# Machine-learning estimates (not simulated directly)

an ML model of a learned potential run on melt-quenched amorphous Si20.5Mg10.2Sc7.2O62 finished: density ρ = 2.71 g/cm3
an ML model of a learned potential run on melt-quenched amorphous Al28.6Sr9.9Si2.9O58.6 finished: density ρ = 3.26 g/cm3
an ML model of a learned potential run on amorphous Al79Sc13Ta8 oxide finished: density ρ = 3.67 g/cm3
an ML model of a learned potential run on melt-quenched amorphous Al19.2Si11.3Sc7.2O62.3 finished: density ρ = 2.83 g/cm3
an ML model of a learned potential run on melt-quenched amorphous Y18.6Si9.9Al6.1Sc3.4O62 finished: density ρ = 4.08 g/cm3
an ML model of a learned potential run on amorphous Sb oxynitride with 35% N finished: density ρ = 5.07 g/cm3
an ML model of a learned potential run on amorphous Ge32Y6S43Se19 finished: density ρ = 3.41 g/cm3
an ML model of a learned potential run on amorphous Ta40S36Mg17Al7 oxynitride with 40% N finished: density ρ = 5.50 g/cm3
an ML model of a learned potential run on melt-quenched amorphous antimony-tellurium-selenium (20 at.% Sb, 65 at.% Te and 15 at.% Se) finished: density ρ = 5.82 g/cm3
an ML model of a learned potential run on melt-quenched amorphous Si24.5La9.4Ti2.2O56.9N7 finished: density ρ = 3.57 g/cm3
an ML model of a learned potential run on melt-quenched amorphous Si26.1La3.1Ta3.1Mg1.7O66.1 finished: density ρ = 3.04 g/cm3
an ML model of a learned potential run on amorphous Si70La30 oxide finished: density ρ = 3.53 g/cm3
an ML model of a learned potential run on amorphous Si48Y44Ta8 oxynitride with 37% N finished: density ρ = 4.52 g/cm3
an ML model of a learned potential run on melt-quenched amorphous germanium-silicon-selenium (22 at.% Ge, 30 at.% Si and 48 at.% Se) finished: density ρ = 3.69 g/cm3
an ML model of a learned potential run on amorphous Sb56Y31Ta13 oxide finished: density ρ = 5.12 g/cm3
an ML model of a learned potential run on melt-quenched amorphous Si25.2Y8.4Al1.4O65 finished: density ρ = 2.91 g/cm3
an ML model of a learned potential run on melt-quenched amorphous La21Si19.4O38.1N21.5 finished: density ρ = 4.95 g/cm3
an ML model of a learned potential run on melt-quenched amorphous Y27.7Si10.2O62 finished: density ρ = 4.54 g/cm3
an ML model of a learned potential run on melt-quenched amorphous Si30Sc8O42.2N19.8 finished: density ρ = 2.79 g/cm3
an ML model of a learned potential run on amorphous Sb44Se56 finished: density ρ = 5.24 g/cm3
an ML model of a learned potential run on amorphous Ti71Si18Sr11 oxide finished: density ρ = 3.97 g/cm3
an ML model of a learned potential run on amorphous Si60Ta29Sc11 oxynitride with 30% N finished: density ρ = 4.37 g/cm3
an ML model of a learned potential run on melt-quenched amorphous Si34Mg1.4O54.9N9.7 finished: density ρ = 2.38 g/cm3
an ML model of a learned potential run on melt-quenched amorphous germanium-silicon-arsenic-selenium-sulfur (7 at.% Ge, 6 at.% Si, 31 at.% As, 15 at.% Se and 41 at.% S) finished: density ρ = 3.11 g/cm3